Values estimated by a neural network for real and hypothetical materials (not calculations)

At the ML-r²SCAN level, Rh3Ru4Si in Pmmm shows a wavelength (dip in reflectance) of 466 nm.

At the ML-r2SCAN+rVV10 level, YLa2CBi in P4/mmm shows a wavelength (dip in reflectance) of 575 nm.

According to ML-r²SCAN, Sc2Mg2IrIn6 in P4/mmm has a wavelength (dip in reflectance) of 450 nm.

At the ML-r²SCAN level, HfFMnFe in P4/nmm shows a wavelength (dip in reflectance) of 511 nm.

At the ML-r²SCAN level, FeMnZrSc in P4mm shows a wavelength (dip in reflectance) of 486 nm.

According to ML-r²SCAN, In2Ba in Fd-3m has a wavelength (dip in reflectance) of 479 nm.

At the ML-r²SCAN level, Pd2LaCaAs2 in P-3m1 shows a wavelength (dip in reflectance) of 530 nm.

At the ML-r²SCAN level, Si3Zr2 in C2/c shows a wavelength (dip in reflectance) of 502 nm.

At the ML-r²SCAN level, Ba3CaNi12Sn8 in P6mm shows a wavelength (dip in reflectance) of 446 nm.

At the ML-r²SCAN level, Sr3Co4Sb4 in I-43m shows a wavelength (dip in reflectance) of 468 nm.

At the ML-r2SCAN+rVV10 level, BaYPtZn in R3m shows a wavelength (dip in reflectance) of 416 nm.

At the ML-r²SCAN level, InCu2NaSr2 in Ibam shows a wavelength (dip in reflectance) of 458 nm.

According to ML-r²SCAN, LaSmZn2Si2Pt4 in P4/nmm has a wavelength (dip in reflectance) of 471 nm.

According to ML-r²SCAN, Ba6Sr2RhAu in Fm-3m has a wavelength (dip in reflectance) of 462 nm.

At the ML-r²SCAN level, Rh2Pd2Ca3Sb4 in P-62m shows a wavelength (dip in reflectance) of 572 nm.

According to ML-r²SCAN, PrCu2Ba2 in P4/nmm has a wavelength (dip in reflectance) of 475 nm.

According to ML-r²SCAN, Mg3Pd2PtW3 in P-62m has a wavelength (dip in reflectance) of 476 nm.

According to ML-r²SCAN, ordered ScGa0.2In0.8 in P4/mmm has a wavelength (dip in reflectance) of 616 nm.

According to ML-r²SCAN, MgPtH5 in C2/c has a wavelength (dip in reflectance) of 462 nm.

According to ML-r²SCAN, Sc6Mn3Ni7Ga2 in C2/m has a wavelength (dip in reflectance) of 481 nm.

According to ML-r²SCAN, Pd2NbBi in P4/mmm has a wavelength (dip in reflectance) of 505 nm.

At the ML-r²SCAN level, Mg2Pt4AuGa3 in P-4m2 shows a wavelength (dip in reflectance) of 474 nm.

At the ML-r2SCAN+rVV10 level, ScLi2BaSe4 in I222 shows a wavelength (dip in reflectance) of 633 nm.

According to ML-r²SCAN, Sn3AuIr4Sc2 in P-4m2 has a wavelength (dip in reflectance) of 519 nm.

According to ML-r²SCAN, Al2Pt3CuZr2 in P3m1 has a wavelength (dip in reflectance) of 687 nm.

According to ML-r²SCAN, La2Th3Al12Fe2Re12 in P4/mmm has a wavelength (dip in reflectance) of 503 nm.

At the ML-r²SCAN level, Rh4CuIn3 in P4/mmm shows a wavelength (dip in reflectance) of 588 nm.

According to ML-r2SCAN+rVV10, Pt3Mn3Sc10Ba6N11 in P21/m has a wavelength (dip in reflectance) of 540 nm.

According to ML-r²SCAN, La21Ga6Ge2Bi4As3 in R3m has a wavelength (dip in reflectance) of 538 nm.

At the ML-r²SCAN level, ZnNb4C2As in P-6m2 shows a wavelength (dip in reflectance) of 499 nm.

At the ML-r²SCAN level, Sn2AlNiMg2 in Ibam shows a wavelength (dip in reflectance) of 638 nm.

According to ML-r²SCAN, Sn2InY2 in P4/mbm has a wavelength (dip in reflectance) of 508 nm.